Estimates from a network trained on simulations for real and hypothetical materials:

[ML-r2SCAN meta-GGA] interface between HfNb and a-SiO2 (remark: a learned potential made the glass): ideal work of separation with unrelaxed surfaces = 3.03 J m-2
[ML-r2SCAN meta-GGA] interface between Pt3V and a-HfSiO4 (remark: a learned potential made the glass): ideal work of separation with unrelaxed surfaces = 1.07 J m-2
[ML-r2SCAN meta-GGA] interface between CrPd and a-SiO2 (remark: a learned potential made the glass): ideal work of separation with unrelaxed surfaces = 0.68 J m-2
[ML-r2SCAN meta-GGA] interface between NiV and a-ZrO2 (remark: a learned potential made the glass): ideal work of separation with unrelaxed surfaces = 3.00 J m-2
[ML-r2SCAN meta-GGA] interface between largely disordered BaZr and a-HfO2, interfacial oxygen 2 nm⁻² (remark: a learned potential made the glass): ideal work of separation with unrelaxed surfaces = 3.11 J m-2
[ML-r2SCAN meta-GGA] AuIr on amorphous HfSiO4 with 2 O/nm² between them (remark: a learned potential made the glass): ideal work of separation with unrelaxed surfaces = 0.99 J m-2
[ML-r2SCAN meta-GGA] interface between HfSr and a-HfO2 (remark: a learned potential made the glass): ideal work of separation with unrelaxed surfaces = 2.66 J m-2
[ML-r2SCAN meta-GGA] interface between crystalline NbRu and a-HfO2 (remark: a learned potential made the glass): ideal work of separation with unrelaxed surfaces = 3.18 J m-2
[ML-r2SCAN meta-GGA] crystalline Hf3Al on amorphous ZrO2 (remark: a learned potential made the glass): ideal work of separation with unrelaxed surfaces = 4.38 J m-2
[ML-r2SCAN meta-GGA] largely disordered PtY on amorphous ZrO2 with 2 O/nm² between them (remark: a learned potential made the glass): ideal work of separation with unrelaxed surfaces = 4.24 J m-2
[ML-r2SCAN meta-GGA] interface between InSi3 and a-HfO2 (remark: a learned potential made the glass): ideal work of separation with unrelaxed surfaces = 1.45 J m-2
[ML-r2SCAN meta-GGA] crystalline Zr on amorphous HfSiO4 with 7 O/nm² between them (remark: a learned potential made the glass): ideal work of separation with unrelaxed surfaces = 1.93 J m-2
[ML-r2SCAN meta-GGA] interface between Lu and a-HfSiO4, interfacial oxygen 4.5 nm⁻² (remark: a learned potential made the glass): ideal work of separation with unrelaxed surfaces = 3.44 J m-2
[ML-r2SCAN meta-GGA] interface between crystalline Ti3AlN4 and a-HfO2, interfacial oxygen 4.5 nm⁻² (remark: a learned potential made the glass): ideal work of separation with unrelaxed surfaces = 5.17 J m-2
[ML-r2SCAN meta-GGA] interface between ZnSi and a-SiO2 (remark: a learned potential made the glass): ideal work of separation with unrelaxed surfaces = 0.47 J m-2
[ML-r2SCAN meta-GGA] interface between Sc and a-SiO2 (remark: a learned potential made the glass): ideal work of separation with unrelaxed surfaces = 4.06 J m-2
[ML-r2SCAN meta-GGA] Re3Bi on amorphous ZrO2 with 7 O/nm² between them (remark: a learned potential made the glass): ideal work of separation with unrelaxed surfaces = 1.73 J m-2
[ML-r2SCAN meta-GGA] interface between BaTl and a-HfO2 (remark: a learned potential made the glass): ideal work of separation with unrelaxed surfaces = 2.03 J m-2
[ML-r2SCAN meta-GGA] interface between LuIr and a-HfO2 (remark: a learned potential made the glass): ideal work of separation with unrelaxed surfaces = 3.52 J m-2
[ML-r2SCAN meta-GGA] interface between largely disordered BeHf and a-Al2O3, interfacial oxygen 2 nm⁻² (remark: a learned potential made the glass): ideal work of separation with unrelaxed surfaces = 3.71 J m-2
[ML-r2SCAN meta-GGA] interface between Mo3La and a-HfO2, interfacial oxygen 7 nm⁻² (remark: a learned potential made the glass): ideal work of separation with unrelaxed surfaces = 3.11 J m-2
[ML-r2SCAN meta-GGA] interface between LaTa and a-SiO2 (remark: a learned potential made the glass): ideal work of separation with unrelaxed surfaces = 2.35 J m-2
[ML-r2SCAN meta-GGA] interface between crystalline Tl3BeN4 and a-HfO2 (remark: a learned potential made the glass): ideal work of separation with unrelaxed surfaces = 1.56 J m-2
[ML-r2SCAN meta-GGA] interface between largely disordered RuY and a-Al2O3 (remark: a learned potential made the glass): ideal work of separation with unrelaxed surfaces = 4.02 J m-2